Within ML-GGA-PBEsol, CuGeAsTe in C2/m is found to have a shear modulus of 24.5 GPa.
Within ML-r²SCAN+rVV10, Lu2AgS4 in C2 is found to have a shear modulus of 23.6 GPa.